Predictions of a model fitted to DFT for real and hypothetical materials

With ML-DFT-LDA, we obtain for the Zr₄PdCu₃(100) surface (space group Cm, #8) a vacuum work function of 4.1 eV.
Calculations on the Ba–N antisite pair in BaLaW₂ON₅ (space group Cm, #8) (charge: 0) with ML-DFT (r2SCAN) yield a formation energy of a close antisite pair of 8.1 eV.
With ML-r2SCAN+rVV10, we obtain for silicon magnesium oxide glass (Si₀.₉₇Mg₀.₀₃O₁.₉₇) (remark: a learned potential made the glass) a tensile modulus of 70 GPa.
Calculations on AlGa7Ag8O16 (space group P-1) with ML-DFT (r2SCAN) yield an average LTC at 300 K excluding isotope scattering, from r2SCAN Boltzmann transport calculations of 9 W m-1 K-1.